ML estimates for possibly hypothetical materials.

Calculations on a BPZr4(332) slab (space group P4/mcc) with ML-r2SCAN meta-GGA yield a surface formation energy of 2.0 J/m^2.
With ML-r2SCAN meta-GGA, we obtain for Co45Fe23Hf8P24 metallic glass (at.%) (remark: a learned potential made the glass) a formation energy E_f of -0.3 eV atom⁻¹.
With ML-r2SCAN meta-GGA, we obtain for an O10Rb4RuTi3(101) slab (space group Pnma) (from the bulk band edges) an ionisation energy of 3.4 eV.
Calculations on a-Ga0.87Al0.13O0.93N0.38 with ML-r2SCAN meta-GGA (remark: a learned potential made the glass) yield a predicted E_g including tail states of 2.5 eV.
With ML-r2SCAN meta-GGA, we obtain for a Ga2Ge3Mn5(021) slab (space group Cmmm) a WF of 4.4 eV.
With ML-r2SCAN meta-GGA, we obtain for AuGa3O6 (space group P-1) a bulk modulus K of 159 GPa.
Calculations on AsCaCo5Sb2 (space group F-43m) with ML-r2SCAN meta-GGA yield a bulk modulus K of 102 GPa.
With ML-r2SCAN+rVV10, we obtain for the (001) surface of OsN3F2 (space group P-1) an ionisation energy of 6.1 eV.